These calculated values have been blurred a little, so none is exact

m-hafnium oxide, C_O–Ta_Hf center | approximate HSE | (3+/2+) level relative to the valence band maximum 2.68 eV
ZrO2 (P42/nmc), Y migration by the vacancy mechanism, tetragonal, on Zr's site, paired with a vacancy of Zr, charge -5 | approximate r²SCAN (remark: r2SCAN's barrier changed by -0.88 eV from the smaller supercell to the larger, so it may not be converged in the cell's size; The guest and the vacancy have formal charges of one sign, so they may repel, and be kept together only by the definition; With this defect the whole of the smaller supercell can distort from the tetragonal structure, and fall in r2SCAN by 0.9 eV; The lowest form's or the saddle's largest moves, in the smaller cell and then in HSE06, add up to over 0.8 Å, so HSE06's value is less sure) | barrier to migration along the (0 0 1) plane 3.33 eV